{"compound": "monoclinic Au1 Cr1 Sc4 Se2", "space_group": "P2/m", "method": "ML-r2SCAN", "interband ε2 (3 eV)": 8.9}
{"compound": "triclinic K2NiH5CN7", "space_group": "P-1", "method": "ML-HSE06", "birefringence": 0.445}